ML-r2SCAN with HSE06 band edges gives substitutional S on the F site in zinc hexafluorostannate (R-3) (remark: further charges may be stable) an acceptor ionization energy (0/-) of 4.92 eV.
ML-r2SCAN with HSE06 band edges gives As on Se's site in Y2O2Se (P-3m1) (remark: further charges may be stable) an acceptor ionization energy (0/-) of 1.12 eV.
ML-hybrid DFT (HSE06) predicts that the H interstitial in potassium silver oxide (K3AgO2) (Ibam) (remark: further charges may be stable) has an acceptor ionization energy (0/-) of 2.15 eV.
ML-r2SCAN+rVV10 with HSE06 band edges gives Si on Sb's site in Cs3Na9Sb4S16 (P-31c) (remark: further charges may be stable) an acceptor ionization energy (0/-) of 1.30 eV.
ML-DD-RSH-CAM predicts that Sb on Se's site in HfSe3 (P21/m) (remark: further charges may be stable) has an acceptor ionization energy (0/-) of 0.75 eV.
ML-DD-RSH-CAM gives Y on Ca's site in Ca5Ge3O11 (P-1) (remark: further charges may be stable) an acceptor ionization energy (0/-) of 6.46 eV.
ML-r2SCAN with HSE06 band edges predicts that a missing B atom in AlB3C3N2 (Aem2) (remark: further charges may be stable) has an acceptor ionization energy (0/-) of 0.96 eV.
ML-hybrid DFT (HSE06) predicts that an O interstitial in cesium aluminum chromium oxide (CsAlCr2O8) (C2/m) (remark: further charges may be stable) has an acceptor ionization energy (0/-) of 3.16 eV.
ML-r2SCAN with HSE06 band edges predicts that Ti vacancy in Bi2GaTiVO9 (Cm) (remark: further charges may be stable) has an acceptor ionization energy (0/-) of 1.19 eV.
ML-hybrid DFT (HSE06) gives a missing Sb atom in lanthanum orthoantimonate (P21/c) (remark: further charges may be stable) an acceptor ionization energy (0/-) of 2.02 eV.
ML-hybrid DFT (HSE06) gives substitutional Li on the Zn site in BeZnGe2As4 (I-4) (remark: further charges may be stable) an acceptor ionization energy (0/-) of 0.03 eV.
ML-r2SCAN with HSE06 band edges predicts that a Te antisite on the Cr site in Cr11Si24Te (F222) (remark: further charges may be stable) has an acceptor ionization energy (0/-) of 0.87 eV.
ML-r2SCAN+rVV10 with HSE06 band edges gives substitutional P on the Se site in LiGeSe2 (P-1) (remark: further charges may be stable) an acceptor ionization energy (0/-) of 0.78 eV.
ML-DD-RSH-CAM gives a missing Se atom in Ba4AlZnAs3Se2 (Pmm2) (remark: further charges may be stable) an acceptor ionization energy (0/-) of 1.49 eV.
ML-r2SCAN with HSE06 band edges gives P on Se's site in Cd2B2P2SeS (R3m) (remark: further charges may be stable) an acceptor ionization energy (0/-) of 0.58 eV.
ML-hybrid DFT (HSE06) gives substitutional Mg on the In site in potassium indium sulfide (K3InS3) (C2/m) (remark: further charges may be stable) an acceptor ionization energy (0/-) of 1.06 eV.
ML-r2SCAN with HSE06 band edges predicts that substitutional Al on the Si site in Zn2Si2AsP3 (C2) (remark: further charges may be stable) has an acceptor ionization energy (0/-) of 0.02 eV.
ML-hybrid DFT (HSE06) gives a missing Sm atom in barium samarium oxide (Ba3Sm4O9) (R-3c) (remark: further charges may be stable; 4f levels left out) an acceptor ionization energy (0/-) of 1.05 eV.
ML-r2SCAN+rVV10 with HSE06 band edges predicts that substitutional Mn on the Fe site in barium iron sulfide (BaFe2S3) (Pm) (remark: further charges may be stable) has an acceptor ionization energy (0/-) of 1.44 eV.
ML-DD-RSH-CAM gives substitutional Pb on the Bi site in bismuth zinc aluminum sulfide (BiZnAlS4) (P4/nnc) (remark: further charges may be stable) an acceptor ionization energy (0/-) of 0.61 eV.
ML-hybrid DFT (HSE06) predicts that N vacancy in SrCN2 (R-3m) (remark: further charges may be stable) has an acceptor ionization energy (0/-) of 4.31 eV.
ML-r2SCAN with HSE06 band edges predicts that substitutional Al on the Ti site in zinc titanium nitride (P63/mmc) (remark: further charges may be stable) has an acceptor ionization energy (0/-) of 0.00 eV.
ML-hybrid DFT (HSE06) predicts that substitutional As on the P site in cobalt triphosphide skutterudite (remark: further charges may be stable) has an acceptor ionization energy (0/-) of 0.39 eV.
ML-r2SCAN with HSE06 band edges gives a Ba antisite on the Bi site in BaBi2B4O10 (P21/c) (remark: further charges may be stable) an acceptor ionization energy (0/-) of 1.16 eV.
ML-r2SCAN with HSE06 band edges gives substitutional Sn on the In site in copper silver indium sulfide (CuAgIn2S4) (Fmm2) (remark: further charges may be stable) an acceptor ionization energy (0/-) of 1.30 eV.
ML-hybrid DFT (HSE06) predicts that N vacancy in Zn2TaN3 (Imm2) (remark: further charges may be stable) has an acceptor ionization energy (0/-) of 2.80 eV.
ML-hybrid DFT (HSE06) gives Li on Mg's site in MgGeP2 (I-42d) (remark: further charges may be stable) an acceptor ionization energy (0/-) of 0.09 eV.
ML-hybrid DFT (HSE06) predicts that the H interstitial in gold aluminum telluride (AuAlTe2) (Ibam) (remark: further charges may be stable) has an acceptor ionization energy (0/-) of 1.16 eV.
ML-r2SCAN with HSE06 band edges gives a missing Te atom in CrPTe (P213) (remark: further charges may be stable) an acceptor ionization energy (0/-) of 0.83 eV.
ML-r2SCAN with HSE06 band edges gives substitutional Ga on the vanadium site in scandium orthovanadate (I41/amd) (remark: further charges may be stable) an acceptor ionization energy (0/-) of 1.28 eV.
ML-r2SCAN+rVV10 with HSE06 band edges predicts that substitutional Sn on the In site in indium aluminum antimonide (InAlSb2) (I-42d) (remark: further charges may be stable) has an acceptor ionization energy (0/-) of 1.29 eV.
ML-r2SCAN with HSE06 band edges gives S vacancy in Tl2S3 (Cc) (remark: further charges may be stable) an acceptor ionization energy (0/-) of 1.18 eV.